Task: estimate the ML-DFT (r2SCAN) result for orthorhombic thallium gold oxide TlAuO₂ (space group Imma).
Answer: rigidity modulus 18.8 GPa

Task: estimate the ML-DFT (r2SCAN) result for monoclinic ordered BaSr₁.₅Ca₁.₅Bi (space group C2/m).
Answer: rigidity modulus 10.3 GPa